Provenance: each value below was estimated by a machine-learned model emulating the named method, and none was calculated or measured. Some random noise has been added.

For a system consisting of an interface holding H at a dose of 7.0e14 cm^-2 between Rh(001) and LaPO4(010) (monazite structure) (remark: this method failed a lab check: a work of adhesion's change between two substrates), the ML-predicted r2SCAN+rVV10 relaxed separation energy per unit area is about 0.8 J/m².
Property: interfacial work of separation; system: the Tl(0001)-on-scheelite-type BaWO4(001) interface carrying a sheet density of 1.0e15 Cl atoms per cm² (remark: this method failed a lab check: a work of adhesion's change between two substrates); ML-predicted r2SCAN+rVV10 value: 0.3 J/m².
In ML-predicted r2SCAN+rVV10, the relaxed work of separation associated with In(101) in contact with WSi2(001) (molybdenum disilicide structure) across an interface containing an amount of S equivalent to 0.44 ML (remark: this method has passed no lab check, and failed one on pairs that react) is 1.56 J/m2.
Within the ML-predicted r2SCAN approximation, the work of separation for an overlayer of Al(111) on molybdenum disilicide-type MoSi2(101) with H at a dose of 4.9e14 cm^-2 at the buried interface (remark: not checked against measurements) takes the value 1.2 J/m2.
The ML-predicted r2SCAN+rVV10 number for the work of separation (relaxed, with the impurity staying on whichever surface gives the lower energy) of NiAl(110) bonded to Hf-ended orthorhombic perovskite-type SrHfO3(101) with 1.2e15 H atoms per square centimetre in between (remark: this method failed a lab check: a work of adhesion's change between two substrates) is 0.8 J/m².
With ML-predicted r2SCAN+rVV10, the relaxed work of adhesion for the La(111)/anti-rutile-type Ti2N(101) stack with N at a dose of 6.2e14 cm^-2 between the layers (remark: this method has passed no lab check, and failed one on pairs that react) is 2.6 J/m².
Using ML-predicted r2SCAN, we find that the relaxed work of separation for Au(111) bonded to Mo-ended Mo2B(001) (CuAl2 structure) with 1.2e15 O atoms per square centimetre in between (remark: not checked against measurements) is 0.2 J/m2.
In this work, the relaxed work of separation for the Pt(001)/MgO(110) (rock salt structure) boundary decorated with 2/3 ML of F (remark: this method failed a lab check: a work of adhesion's change between two substrates) at the ML-predicted r2SCAN+rVV10 level is 1.66 J/m².
At the ML-predicted r2SCAN level, the work of separation (relaxed, with the impurity staying on whichever surface gives the lower energy) for Sn(100)/Ga2O3(100) (β-gallia structure) with F at 0.25 monolayer coverage between film and substrate (remark: not checked against measurements) is 0.2 J/m².
